Machine-learning estimates, not calculations

Within ML-HSE06, a complex of the C interstitial and a single B atom replacing Ga at nearest-neighbour separation in wurtzite GaN (P63mc) (remark: shallow levels aren't counted) is found to have a E(0/-1) − E_VBM of 3.11 eV. Within ML-HSE06, the first-neighbour pair formed by Mo on the Ga sublattice and the Cl-on-O substitution in β-Ga2O3 is found to have a binding energy of the +4 complex of -1.36 eV. A complex of Li in place of one Sn atom and a V_O vacancy in rutile SnO2 (P42/mnm) was studied in surrogate HSE06, where its complex binding energy for total charge -1 equals 3.46 eV. Within ML-predicted HSE06, C at an interstitial site as a nearest neighbour of In occupying one Ge site in rutile GeO2 (remark: shallow levels aren't counted) is found to have a ε(0/-1) referenced to the valence band edge of 3.4 eV. Within surrogate HSE06, a complex of a single O interstitial and the Se_O substitutional defect at nearest-neighbour separation in monoclinic HfO2 (P21/c) is found to have a fixed-charge binding energy (q = +2) of 2.79 eV. Within surrogate HSE06, the nearest-neighbour pair of the Zn_Y substitutional defect and Mg on the Y sublattice in cubic Y2O3 is found to have an energy lowering upon pairing, Mg_Y(-1) + Zn_Y(-3) → Mg_Y–Zn_Y(-4) of -0.49 eV. The Pd interstitial [0] in ZnTe (zinc-blende) was studied in ML-estimated r2SCAN, where its diffusion barrier equals 0.33 eV. Within ML-HSE06, interstitial C next to interstitial Ni in 4H-SiC is found to have a binding energy of the pair in charge state -2 of 1.64 eV. W migration by the interstitial mechanism in InP (F-43m) (zinc-blende, charge +6) was studied in ML-predicted r2SCAN, where its activation energy for migration equals 2.75 eV. Within ML-HSE06, Si replacing a Zr atom next to an O interstitial in Hf0.5Zr0.5O2 in hafnia's polar orthorhombic form, with Hf and Zr in alternate (001) planes is found to have a binding energy at E_F = the host's own trapped hole's level of 0.54 eV. Within ML-predicted r2SCAN, Sb migration by the interstitial mechanism in Si (Fd-3m) (diamond-cubic, charge 0) is found to have a long-range migration barrier of 0.92 eV. Within estimated HSE06, the La_Al-Cl_i complex in α-Al2O3 is found to have an energy released by the reaction La_Al(0) + Cl_i(0) → La_Al–Cl_i(0) of 0.6 eV. C occupying one Ca site directly beside Ti at a site normally held by Ca in fluorite CaF2 was studied in surrogate HSE06, where its binding energy for all-neutral constituents equals 1.94 eV. Within ML-HSE06, the N_O-Ti_Sc complex in cubic Sc2O3 is found to have a neutral complex dissociation energy of 2.67 eV. Within ML-estimated HSE06, the nearest-neighbour pair of N occupying one C site and the Li interstitial in diamond is found to have a binding energy (positive if they attract) (N_C(0) + Li_i(+1) → N_C–Li_i(+1)) of 1.38 eV. A substitutional S impurity at the O site next to vanadium in an interstitial position in alpha-quartz silicon dioxide (P3_221, trigonal) was studied in ML-estimated HSE06 (remark: shallow levels aren't counted), where its transition level below conduction band (+2/+1) equals 4.63 eV.